crystal  symmetry  system  functional  result
Bi6SnTi2UO16  R-3, No. 148  T/K = 300  ML-r²SCAN  isotopically pure lattice thermal conductivity 1.86 W m⁻¹ K⁻¹
CsKGdCl5  P-1  at 300 K  ML-r2SCAN+rVV10  isotopically pure lattice thermal conductivity 0.48 W m⁻¹ K⁻¹
ZnCdSi2Ag4Se8  P-1, No. 2  T/K = 300  ML-r2SCAN+rVV10  isotopically pure lattice thermal conductivity 0.34 W m⁻¹ K⁻¹
GeSbSe  Pnna, No. 52  -  ML-r2SCAN+rVV10  mean κ_lat at 300 K with no phonon–isotope scattering (r2SCAN phonon BTE) 2.04 W m⁻¹ K⁻¹
Ba8Ac3LaZr12As4O32  P1  at 300 K  ML-r²SCAN  isotopically pure lattice thermal conductivity 1.88 W m⁻¹ K⁻¹
Ga2Al2SnO8  C2/m  -  ML-r²SCAN  mean κ_lat at 300 K with no phonon–isotope scattering (r2SCAN phonon BTE) 19.5 W m⁻¹ K⁻¹
PdBiSbO6  P42nm, No. 102  T/K = 300  ML-r2SCAN+U  isotopically pure lattice thermal conductivity 7.6 W m⁻¹ K⁻¹
Sr2CuO2F2  I4/mmm  at 300 K  ML-r2SCAN+rVV10  isotopically pure lattice thermal conductivity 6.8 W m⁻¹ K⁻¹
ScY2Rb3Se6  C2/m, No. 12  T/K = 300  ML-r2SCAN+rVV10  isotopically pure lattice thermal conductivity 2.63 W m⁻¹ K⁻¹
AgCu2AsSe4  I4/m, No. 87  T/K = 300  ML-r²SCAN  isotopically pure lattice thermal conductivity 0.81 W m⁻¹ K⁻¹
CdKSbTe3  P21/m, No. 11  T/K = 300  ML-r2SCAN+rVV10  isotopically pure lattice thermal conductivity 0.70 W m⁻¹ K⁻¹
LAH  Cmmm, No. 65  temperature: 300  ML-r²SCAN  mean κ_lat at 300 K with no phonon–isotope scattering (r2SCAN phonon BTE) 15.0 W m⁻¹ K⁻¹